Surrogate-model predictions

Calculations on a pair made of a germanium dopant on a gallium site and carbon at an interstitial site (Ge_Ga–C_i) in GaP with estimated HSE06 yield a binding energy of the complex for Fermi level at the valence band maximum (positive = bound) of -0.35 eV.
Calculations on a pair made of a lutetium dopant on a hafnium site and copper at an interstitial site (Lu_Hf–Cu_i) in polar orthorhombic HfO2 (Pca2_1, no. 29) with ML-predicted HSE06 yield a binding energy of the complex for Lu_Hf^0 + Cu_i^+2 -> (Lu_Hf–Cu_i)^+2 (positive = bound) of 0.6 eV.
With ML-HSE06, we obtain for a pair made of a fluorine dopant on an oxygen site and a lithium dopant on a germanium site (F_O–Li_Ge) in tetragonal GeO2 (remark: shallow levels aren't counted) a transition level ε(+2/+1) measured from the VBM of 0.08 eV.
Calculations on a pair made of a zinc dopant on a hafnium site and a silicon vacancy (Zn_Hf–V_Si) in hafnon (HfSiO4) with ML-estimated HSE06 yield a binding energy of the complex for neutral pair from neutral constituents (positive = bound) of 1.39 eV.